Estimated by a model fitted to DFT

At the ML-estimated HSE06 level, F on O's site next to Te on O's site in monoclinic HfO2 (P21/c) (remark: shallow levels aren't counted) shows a transition level below conduction band (-1/-3) of 0 eV. At the estimated HSE06 level, the phosphorus–yttrium complex (P_Si–Y_Si) in α-quartz SiO2 (remark: shallow levels aren't counted) shows a transition level below conduction band (+2/+1) of 7.65 eV. According to ML-predicted HSE06, the germanium–copper complex (Ge_Si–Cu_i) in 4H-SiC (remark: shallow levels aren't counted) has a transition level below conduction band (+1/-1) of 0.44 eV. According to ML-estimated HSE06, the arsenic–nitrogen complex (As_O–N_O) in α-Al2O3 (R-3c) (remark: shallow levels aren't counted) has a transition level below conduction band (+2/+1) of 5.78 eV.